{"compound": "(10-10) Al(H2PO4)3 surface", "space_group": "R3c", "system": "from the bulk band edges", "method": "ML-DFT-r2SCAN", "ionization potential [eV]": 8.7}
{"compound": "(0001) CrGe11O17 surface", "space_group": "P63/mmc", "system": "from the bulk band edges", "method": "ML-DFT-HSE06", "ionization potential [eV]": 5.7}
{"compound": "Cs2SnF4 (cesium tin fluoride)", "space_group": "I4/mmm", "system": "(001)-oriented surface, from the bulk band edges", "method": "ML-DFT-HSE06", "ionization potential [eV]": 3.9}
{"compound": "Sr3Sn2O7 (strontium tin oxide)", "space_group": "I4/mmm", "system": "(100)-oriented surface, from the bulk band edges", "method": "ML-DFT-r2SCAN", "ionization potential [eV]": 4.9}